Estimates, from a fitted model

For each compound: ML-estimated fundamental gap [electronvolts]; ML-estimated thermal conductivity κ [W/(m K)]
MgSnLi2Se4 [Pc] | 2.28, 2.97
Cs2AgBiI2.87Br3.13 | 2.06, 0.300
Tb9Zn4S8N3O13 | 2.57, 2.06
BaGd2MgO8Sb2 | 3.49, 1.46
Sr0.1SePb0.9 | 0.43, 1.03
RbDyTe2 | 2.29, 1.54
Ca3HoRhO6 [R-3c, #167] | 2.57, 2.02
SrBi2Sb2O9 | 3.30, 1.58
BiTe0.1Se0.9Br | 1.35, 0.66
Ag3As0.12Sb0.88S3 | 1.95, 0.286
H2PdN4O8 | 2.40, 2.20
Rb2CdSi2O6 [Cc, #9] | 4.91, 1.61
KIn(SnSe3)2 | 1.82, 0.84
ErBrO | 5.59, 3.73
Ag2HfF2(SeO3)2 | 3.20, 0.69
NaAl0.95Ga0.05Ge3Se8 | 2.42, 0.70
PbCrS4 | 0.97, 1.65
Sm2Zn3Ga6S15 | 3.12, 1.32
CoO3 | 1.42, 6.9
FePd2Se2S3 | 0.72, 4.79
Rb0.98Cs0.02Tb2Ag3Se5 | 1.71, 0.60
BaSrSF | 2.56, 13.7
Cs3Sb1.56Bi0.44Cl9 | 2.83, 0.325
Ba2Eu4H2O9 | 3.30, 2.85